Machine-learning estimates, not calculations

## TbZn(110) deposited on ZrH2(101)
ML-estimated r²SCAN+rVV10 results
work of separation W_sep: 2.05 J/m²